Formula, Symmetry, Functional, Result
Be2Co5Si28Ni11, C2/c, ML-r2SCAN meta-GGA, Drude plasma frequency 3.9 eV
BaRh3Si2, Imma, "ML-r2SCAN, from the Fermi surface", average plasma frequency ωp 3.7 eV